Formula	Symmetry	System	Theory	Result
triclinic Bi2Si2O7	P-1, #2	-	ML-DFT-r2SCAN	mean lattice thermal conductivity with one isotope of each element at 300 K by the Boltzmann equation in r2SCAN 1.28 W/(m K)
trigonal CaAl2Ge2O8	P-3, #147	300 K	ML-DFT-r2SCAN	isotopically pure lattice thermal conductivity 7.1 W/(m K)